# Predictions of a model fitted to DFT for materials that may not exist (not first-principles results)

[ML-r2SCAN+rVV10] ZnCd₃Bi₂Pb₅S₁₂ in P2₁, #4: electron band mass = 0.44 m₀
[ML-DFT (r2SCAN)] Ca₄HoSc₃In₄ intermetallic in R-3m, #166: ΔH_f = -0.43 eV atom⁻¹